Properties predicted by machine learning for materials that may not exist:

Crystal	Space group	Case	Theory	Remark	Result
SmBiO4 (samarium bismuth oxide)	P2/c	(11-1) surface	ML-r2SCAN	4f levels left out	E_vac − E_VBM 6.70 eV
In2MgO4Si	Cm	-	ML-r2SCAN	-	static k value 19.3
Ni2Ge on GaAs(001)	-	-	ML-r2SCAN	-	specific interface energy γ_i 1.15 J m⁻²
Li8Ba3Ca3Si4N12	P2	-	ML-r2SCAN	-	r2SCAN-calculated ε_inf 4.99
Al2CuI19K9Se3Sm3	Cm	-	ML-r2SCAN+rVV10	-	electron effective mass m* 1.48 m₀
SrAl2As2O7	R-3	Nd on Al's site, in the growth that favours it most	ML-r2SCAN with HSE06 band edges	further charges may be stable	formation energy with the Fermi level at midgap 2.15 eV
SnSe monolayer supported on TiSe2	-	-	ML-r2SCAN+rVV10 with HSE06 band edges	this method failed a lab check	φ_Bn 1.54 eV
amorphous Mg58Al42 oxide	-	-	ML-r2SCAN with HSE06's shift	a learned potential made the glass; this method failed a lab check	predicted Tauc gap 4.66 eV
MnPtGe (manganese platinum germanide)	P-62m	(10-10) surface	ML-r2SCAN	-	E_surf 1.34 J m⁻²
C8H16N2O2	P21/c	N and H on each other's sites, charge: 0	ML-r2SCAN	-	total energy change on exchanging the positions of two nearby atoms 0.55 eV
amorphous Sn49H34N17 at 2.139 g/cm³	-	-	ML-r2SCAN	a learned potential made the glass	static dielectric constant 19.1
Ba2Rh3Sn	R-3m	(01-15) surface	ML-r2SCAN+rVV10	-	work function 2.78 eV
SbSe2Te	P1	-	ML-r2SCAN	-	E_f -0.12 eV per atom
Cd5ScN5 (cadmium scandium nitride)	C2/m	(010) surface	ML-RPBE	-	ΔE_S (RPBE) -0.76 eV
RbAg2VSe3S	Cmc21	-	ML-r2SCAN	-	static k value 8.6
(010) GeOS surface	Fdd2	-	an ML model of the study of adsorption in HSE06+D4 (starting from r2SCAN+rVV10's structures)	-	HSE06-D4 adsorption energy of CO -0.42 eV